Rough figures, taken from calculations and perturbed at random

4H-SiC [P63mc], Be on Si's site next to Sc on Si's site by approximate HSE06 hybrid DFT (remark: Be_Si–Sc_Si can rearrange into a lower defect) → (-/2-) defect level above the top of the valence band 1.01 eV
m-ZrO$_2$, Cl-O pair (Cl$_\text{O}$–O$_\text{i}$) by approximate HSE06 hybrid DFT (remark: Cl_O–O_i(+5) has rearranged away from the named sites; the host may rearrange around Cl_O–O_i(+5); Cl_O–O_i(+5) may not be converged; Cl_O–O_i(+3) has rearranged away from the named sites) → (5+/3+) defect level above the top of the valence band 0.12 eV
HfSiO$_4$ [I4$_1$/amd, #141], Al-N pair (Al$_\text{Si}$–N$_\text{O}$) by approximate HSE06 hybrid DFT (remark: the host may rearrange around Al_Si–N_O(+2)) → (2+/-) defect level above the top of the valence band 2.1 eV
HfO2 [Pca21], C on O's site next to Y on Hf's site by approximate HSE06 hybrid DFT → (+/0) defect level above the top of the valence band 3.12 eV